formula  theory  remark  work of interfacial separation per unit area [J m⁻²]
YPO₄ (100) (zircon type) with a Ru (0001) overlayer  ML-r2SCAN+rVV10  this method failed a lab check  0.96
Ni(001) on KCl(001) (rock salt structure)  ML-r2SCAN+rVV10  this method failed a lab check  0.51
BaF₂ (111) (fluorite type) with a Ru (0001) overlayer  ML-r2SCAN+rVV10  this method failed a lab check  0.61
MoSi₂ (110) (molybdenum disilicide type) with a Co (0001) overlayer  ML-r2SCAN+rVV10  this method failed a lab check  4.26
OsO₂ (101) (rutile type) with a V (110) overlayer  ML-r2SCAN+rVV10  this method failed a lab check  5.37
Al3Sc(111) on ZrO2(111) (baddeleyite structure)  ML-r2SCAN+rVV10  this method failed a lab check  1.16
LaInO₃ (010) (orthorhombic perovskite type) with a Pt (001) overlayer  ML-r2SCAN+rVV10  this method failed a lab check  2.21
MoO₂ (100) (tugarinovite type) with a TiN (001) overlayer  ML-r2SCAN+rVV10  this method failed a lab check  1.55
TaN-terminated Ta₂N (−12−11) (ε-Fe2N type) with a Na (110) overlayer  ML-r2SCAN+rVV10  this method failed a lab check  1.19
NiGe (210) (MnP type) with an Al₃Sc (111) overlayer  ML-r2SCAN+rVV10  this method failed a lab check  2.33
TiSi-terminated Ti₅Si₃ (0001) (Mn5Si3 type) with a Ni (001) overlayer  ML-r2SCAN+rVV10  this method failed a lab check  4.57
YSi (010) (CrB type) with a Ni (001) overlayer  ML-r2SCAN+rVV10  this method failed a lab check  3.23